AlS [R3m] by an ML model of a calculation of effective masses (r²SCAN on HSE06+D3's structure, without spin-orbit coupling) => average hole effective mass 0.67 m0
SnAgIn3La6Se16 [I4cm] by ML-r²SCAN => mean κ_lat at 300 K with no phonon–isotope scattering (r2SCAN phonon BTE) 0.53 W/(m·K)
PrPSe [Pnma], (001) face by ML-r²SCAN+rVV10 (remark: 4f levels left out) => VBM depth below vacuum 5.45 eV
monolayer WSSe (S side down) contacted by Al(110) by ML-r²SCAN+rVV10 with HSE06 band edges (remark: this method failed a lab check) => electron injection barrier 0.31 eV
Nd15MnO32 [Cm] by ML-HSE (remark: 4f levels left out) => estimated VBM–CBM gap 3.09 eV
AlBe2O2N [R3m], 300 K by ML-r²SCAN => isotopically pure lattice thermal conductivity 101 W/(m·K)
amorphous Co28As12Ge14Sb46 by ML-r²SCAN+rVV10 (remark: a learned potential made the glass) => mass density 6.74 g/cc
BiAlTe [Cm] by ML-r²SCAN+rVV10 => hole effective mass mh* 0.60 m0
monolayer WSe2 on Ti3C2Cl2 by ML-r²SCAN+rVV10 with HSE06 band edges (remark: this method failed a lab check) => electron injection barrier 1.14 eV
a-Si21.7Al9.3B4.6O64.3 by ML-r²SCAN with HSE06's shift (remark: a learned potential made the glass; this method failed a lab check) => estimated Tauc gap energy ET 6.94 eV
CoRh [Pmma], (221) surface by ML-r²SCAN => specific surface energy 2.21 J m⁻²
YNO4 [P21/c] by ML-r²SCAN+rVV10 => hole effective mass mh* 4.6 m0